Neural-network predictions for real and hypothetical materials (not simulated directly).

ML-r2SCAN+rVV10 run on Y₂SiO₅ (001) (X2 oxyorthosilicate structure) covered by Tl (0001) (remark: this method failed a lab check) finished: work of separation = 0.59 J m-2
ML-DFT-r2SCAN run on AlN (0001̄)–GdSi interface finished: interface energy = 1.76 J m-2
ML-r2SCAN+U run on trigonal CaNi₂F₆ (space group P3̄1m, #162) finished: ΔEf = -2.94 eV/atom
ML-DFT-r2SCAN run on monoclinic aluminium niobate (AlNbO₄) (space group P2/c, #13), (010) face finished: VBM depth below vacuum = 7.53 eV
ML-r2SCAN+rVV10 run on monoclinic Y₆Sn₂SbSe₃ (space group C2/m, #12) finished: predicted bandgap = 0.00 eV
ML-r2SCAN+rVV10 run on GaSeBr (space group P3m1), (11-20) surface finished: surface energy γ = 0.42 J m-2
ML-RPBE run on Mg3Ag2Au2 (space group C2/m), (201) surface finished: DFT (RPBE) adsorption energy for H* = 0.14 eV
ML-DFT-HSE06 run on monoclinic InTeI (space group P2₁/c, #14) (remark: without LO-TO splitting) finished: highest optical phonon frequency at Γ = 202 cm-1